Task: estimate the ML-r²SCAN shifted to the HSE06 gap result for RbSbC₂O₆ in P3̄m1.
Answer: RI at 589 nm 1.77

Task: estimate the ML-DFT-r2SCAN result for Mo3Fe4B7 in Cmcm.
Answer: charge-current spin polarization Pj -4 %

Q: What does ML-HSE06 + SOC give for Al₀.₆₂₅Ga₀.₃₇₅As₀.₁₂₅Sb₀.₈₇₅/In₀.₆₂₅Al₀.₃₇₅As, coherently strained to (001)-oriented InAs?
A: The estimated band gap of In₀.₆₂₅Al₀.₃₇₅As is 0.84 eV.

Task: estimate the ML-DFT-r2SCAN result for ordered BaIn₀.₂₅Ga₀.₇₅ in Pmm2.
Answer: interconnect figure of merit ρλ 35.5 ×10⁻¹⁶ Ω m²

Q: What does ML-DFT-r2SCAN give for CoPb₂F₆ in I4/mmm?
A: The energy advantage of parallel spin alignment over the best alternative arrangement is -38 meV per magnetic atom.

Q: What does ML-r²SCAN shifted to the HSE06 gap give for HfCu₄O₄ in P2₁/c?
A: The birefringence Δn at 589 nm is 0.26.

Task: estimate the ML-r²SCAN+U result for SnAl₁₆Ni₇O₃₂ in Cm.
Answer: F_vib(50 K) 83.1 meV atom⁻¹

Task: estimate the ML-r²SCAN + SOC result for BaLiSb in Pnma.
Answer: VB spin-splitting coefficient α 0.0000 eV Å